Surrogate-model predictions

1. theta-Al2O3 (space group C2/m), interstitial Li atom and I at a site normally held by O on neighbouring sites: estimated HSE06 (remark: shallow levels aren't counted) charge transition level (+2/0) below the conduction band minimum 1.26 eV